# Predictions of a model fitted to DFT for known or invented materials (not simulated directly)

## a-Na₀.₇Ti₀.₂₂Al₀.₀₈Ox
ML-r2SCAN+rVV10 results
remark: a learned potential made the glass
energy of formation ΔE_f: -2.49 eV per atom